the interface between amorphous Ti$_{0.7}$Hf$_{0.3}$O$_{2}$ and InAlAs$_{2}$ was studied in ML-r2SCAN with hybrid band edges (remark: a learned potential made the glass; this method failed a lab check), where its electron injection barrier equals 0.62 eV.